Read every value below as a machine-learned estimate of what the stated method would give, not as a calculation or measurement. Some random noise has been added.

Property: neutral complex binding energy; system: a defect pair in Ge (Fd-3m) with a single Fe interstitial next to a single Ta atom replacing Ge; ML-predicted HSE06 value: about 1.96 eV.
Entry for the nearest-neighbour pair of a single Cu interstitial and one Fe atom in place of a host Si atom in SiGe (F-43m) (remark: all defects neutral): ML-predicted HSE06 defect-pair binding energy = about 1.94 eV.
In the case of the Be_Si substitutional defect located at the Si(111)/Ir boundary (remark: an idealized interface), the segregation energy (minimum dopant energy over interface sites minus its energy within the semiconductor) from ML-predicted r2SCAN is -1.6 eV.
For the Mo_Ce substitutional defect and the Ti_i defect on neighbouring sites in fluorite CeO2, ML-predicted HSE06 gives the neutral-pair binding energy as 1.9 eV.
Here the segregation energy per dopant atom for an interstitial Co atom where ZrC meets Si(110) (remark: an idealized interface) is given by ML-predicted r2SCAN as -2.0 eV.
The short answer is that the ML-predicted HSE06 neutral binding energy (referenced to the two isolated neutral defects, positive if pairing is favoured) for a defect pair in litharge-type SnO with Pd on the Sn sublattice next to the S-on-O substitution is 1.2 eV.
Q: What is the ML-predicted HSE06 association energy (energy released on pairing, with all species neutral) for the Re_Al substitutional defect paired with the Cr interstitial at nearest-neighbour distance in AlN? A: 1.2 eV.
Method: ML-predicted HSE06; property: pair binding strength (energy by which the neutral pair lies below its separate neutral constituents); structure: the first-neighbour pair formed by the Li_In substitutional defect and an interstitial Ta atom in In0.5Ga0.5As, with In and Ga in alternate (001) planes (the real alloy is mostly random); value: about 2.0 eV.
For an interstitial O atom as a nearest neighbour of the Pd interstitial in LaAlO3 (R-3c), the pair binding energy (energy of the isolated neutral defects minus that of the neutral pair) expected from ML-predicted HSE06 is 2.60 eV.
What does ML-predicted r2SCAN give for the best-site segregation energy of the N interstitial at the Si(110) face beneath a layer of Mg (remark: an idealized interface)? about -2.7 eV.
With ML-predicted r2SCAN, the interfacial work of separation for a layer of Y(0001) on a substrate of Mo-ended Mo2B(001) (CuAl2 structure) with O impurities at 1.1e15 cm⁻² sandwiched between them (remark: not checked against measurements) is 1.12 J/m2.
Going by ML-predicted HSE06, the interstitial trapping energy (energy before capture minus energy after, neutral charge states throughout) for the defect in Ge (Fd-3m) made by adding interstitial Na to a vacancy with four Bi on neighbouring lattice sites should be about 0.46 eV.
Modelling Pb(111) on HfGeO4(112) (scheelite structure) with O at a coverage of 1.38 ML where the two meet (remark: this method failed a lab check: a work of adhesion's change between two substrates) with ML-predicted r2SCAN+rVV10, one finds that the relaxed separation work (lower of the values for leaving the impurity on the film or on the substrate) is 1.2 J/m².
Checked the ML-predicted HSE06 association energy (energy released on pairing, with all species neutral) for a single O interstitial taken up by an empty Al lattice site in zinc-blende AlAs and got 1.6 eV.
The entry for zinc-blende GaAs containing an interstitial Na atom and an extra Ti atom between lattice sites as nearest neighbours (remark: all defects neutral) records the ML-predicted HSE06 binding energy as 0.2 eV.
The work of separation (relaxed, with the impurity staying on whichever surface gives the lower energy) that ML-predicted r2SCAN assigns to Cu(111) deposited over F impurities at 1.0e15 cm⁻² on Hf-ended aluminium diboride-type HfB2(0001) (remark: not checked against measurements) is 0.0 J/m2.
